{"compound": "Ir (iridium)", "space_group": "Fm-3m", "system": "isolated Ni impurity", "method": "ML-r²SCAN", "solution energy relative to the elemental solute [eV]": 0.22}
{"compound": "titanium nitride (100) on a lanthanum oxyorthosilicate (10-1) substrate", "method": "ML-r2SCAN+rVV10", "remark": "this method failed a lab check", "interfacial work of separation [J/m2]": 0.98}
{"compound": "ordered Hg0.5Cd0.25Zn0.25S", "space_group": "I-4", "method": "ML-r2SCAN+rVV10, without spin-orbit coupling, averaged at 300 K, over all directions", "mean hole effective mass m_h* [m_0]": 0.82}
{"compound": "ZrPr2Se5(011) surface", "space_group": "Pnma", "method": "an ML model of the study of adsorption in HSE06 (starting from r2SCAN+rVV10's structures)", "HSE06 adsorption energy of CO [eV]": -0.48}
{"compound": "Th2CsAs2P", "space_group": "P-1", "method": "ML-r2SCAN+rVV10", "m_h* [m_0]": 1.66}
{"compound": "C49-TiSi2 on AlN(000-1)", "method": "ML-r2SCAN with HSE06 band edges", "remark": "this method failed a lab check", "electron Schottky barrier [eV]": 2.27}
{"compound": "β-Al1.5In0.25Ga0.25O3/β-Al0.75Ga1.25O3 on β-Al1.5In0.5O3(001)", "method": "an ML model of a dielectric-dependent hybrid + spin-orbit coupling", "remark": "this method failed a lab check", "E_c(β-Al0.75Ga1.25O3) - E_c(β-Al1.5In0.25Ga0.25O3) [eV]": -0.23}
{"compound": "In0.5Ga0.5As0.5Sb0.5/In0.875Al0.125As0.8125Sb0.1875 on AlAs0.25Sb0.75(110)", "method": "ML-HSE06 + spin-orbit coupling", "remark": "this method failed a lab check", "E_c(In0.875Al0.125As0.8125Sb0.1875) - E_c(In0.5Ga0.5As0.5Sb0.5) [eV]": -0.21}
{"compound": "AlVCo2B2", "space_group": "P1", "method": "ML-r²SCAN", "elastic shear modulus [GPa]": 157}
{"compound": "ordered Zn0.125Cd0.375Hg0.5Te0.5Se0.5", "space_group": "P1", "method": "ML-r²SCAN", "r2SCAN-calculated ε_inf": 10.0}
{"compound": "MoSSe monolayer (Se side down) on an iridium(100) electrode", "method": "ML-r2SCAN+rVV10 with HSE06 band edges", "remark": "this method failed a lab check", "electron Schottky barrier [eV]": 1.01}
{"compound": "AgScS2", "space_group": "P212121", "method": "ML-r²SCAN", "high-frequency dielectric constant": 8.4}
{"compound": "YIn2Pb", "space_group": "P4/mmm", "system": "(212) surface", "method": "ML-r²SCAN", "work function φ [eV]": 3.81}
{"compound": "copper monotelluride (001)/rhombohedral germanium telluride (11-20) interface", "method": "ML-r2SCAN+rVV10 with HSE06 band edges", "remark": "this method failed a lab check", "electron Schottky barrier [eV]": 0.70}
{"compound": "KSb2Te4", "space_group": "Fd-3m", "method": "ML-r2SCAN+rVV10", "estimated electronic band gap [eV]": 0.00}
{"compound": "Pd2B(010) on a c-BN(110) substrate", "method": "ML-r2SCAN+rVV10", "remark": "this method failed a lab check", "interfacial work of separation [J/m2]": 0.93}
{"compound": "U8PtSr7Ba16O48", "space_group": "I4/m", "system": "Ba_i center", "method": "ML-r2SCAN with HSE06 band edges", "remark": "further charges may be stable", "E(+1/0) - E_VBM [eV]": 2.46}
{"compound": "β-Al0.25Ga1.75O3/β-Ga2O3 on β-Al1.25In0.25Ga0.5O3(001)", "method": "an ML model of a dielectric-dependent hybrid + spin-orbit coupling", "remark": "this method failed a lab check", "E_c(β-Ga2O3) - E_c(β-Al0.25Ga1.75O3) [eV]": -0.20}
{"compound": "W2MoSe4S2", "space_group": "P3m1", "method": "ML-r2SCAN and r2SCAN+rVV10", "static dielectric constant ε_0": 11.5}
{"compound": "Be17Ca4Si2H4N18", "space_group": "C2/m", "method": "ML-r²SCAN", "static dielectric constant ε_0": 12.6}
{"compound": "ZnGa2O4 (zinc gallate)", "space_group": "P2_1/c", "system": "Sn_Ga center", "method": "ML-r2SCAN with HSE06 band edges", "remark": "further charges may be stable", "E(+1/0) - E_VBM [eV]": 3.82}
{"compound": "MnLiRbBr4", "space_group": "I222", "method": "ML-r2SCAN+U+rVV10", "estimated electronic band gap [eV]": 4.32}
{"compound": "ThScTe2InSn", "space_group": "P-4m2", "method": "ML-r2SCAN, quasi-harmonic to first order", "r2SCAN-calculated average linear thermal expansivity at room temperature [×10⁻⁶ K⁻¹]": 12.6}
{"compound": "Al2Sr2O5", "space_group": "P2_1/c", "method": "ML-r²SCAN", "incompressibility [GPa]": 89}